Values estimated by a neural network.

| formula | space group | method | resistivity ρ at 300 K [μΩ-cm] |
|---|---|---|---|
| Co3 Pd1 Rh2 Zr3 | Pm$\bar{3}$n | ML-r2SCAN meta-GGA | 26.3 |